A fitted model's guesses for materials that may not exist (not calculations).

ML-r2SCAN+rVV10 run on Sn(100)/1L-WSSe (Se side down) junction finished: unrelaxed work of separation W_sep = 0.39 J m-2